Task: estimate the ML-r2SCAN shifted to the HSE06 gap result for K2LiVO4 (P212121).
Answer: α at 589 nm (direct transitions only) 0 per μm

Q: What does ML-r2SCAN give for Ca2ScGaO4 (P-3m1) (at 300 K)?
A: The phonon frequency below which 90% of the heat is carried is 295 1/cm.

Task: estimate the ML-r2SCAN result for rhombohedral Cr3Ba2K2O12 (R-3m, rhombohedral).
Answer: infrared intensity IIR of the strongest IR-active phonon 3943 km/mol

Task: estimate the ML-r2SCAN shifted to the HSE06 gap with spin–orbit coupling result for SrCa2Se3 (P-3m1).
Answer: estimated onset–gap separation (E_onset − E_gap) 0.79 eV

Q: What does ML-r2SCAN+rVV10 give for rhombohedral In4HgAs4Se (R3m, rhombohedral) (T/K = 300)?
A: The constant-volume heat capacity is 1.4 MJ/(m³ K).

Task: estimate the ML-r2SCAN result for La2AgAl7 (P-4m2).
Answer: minimum principal-axis bare plasma energy ħω_p,min 2.0 eV

Q: What does ML-r2SCAN give for orthorhombic Ca8Bi3AsAu4 (Pbcm, orthorhombic)?
A: The minimum principal-axis bare plasma energy ħω_p,min is 1.0 eV.

Task: estimate the ML-r2SCAN result for NiAu5 (Cmmm).
Answer: Im(ε) at 633 nm 16